Approximate values from a learned model for materials that may not exist (not first-principles results)

amorphous B79Mg21 / ML-DFT-r2SCAN (remark: a learned potential made the glass) / density 3.52 g/cm³